Wherever a method is named below, the value is a machine-learned estimate of what it would give, not a calculation or measurement. Some random noise has been added.

For the neutral binding energy (referenced to the two isolated neutral defects, positive if pairing is favoured) for H at a site normally held by O directly beside one Pd atom in an interstitial position in rock-salt MgO, the ML-predicted HSE06 value is 5.8 eV.
The ML-predicted HSE06 number for the pairing energy (isolated neutral defects minus neutral pair, positive if bound) of the 1NN complex of one Cr atom in an interstitial position with the H_O substitutional defect in TiO2 (I41/amd) is 1.3 eV.
As for the Bi_O substitutional defect and Cl occupying one O site side by side in MgO (remark: all defects neutral), the pair binding energy with ML-predicted HSE06 comes out at 4.0 eV.
For the 1NN complex of Se occupying one S site with Fe substituting for Mo in bulk 2H-MoS2, the pair binding energy (energy of the isolated neutral defects minus that of the neutral pair) at the ML-predicted HSE06 level of theory is about -0.19 eV.
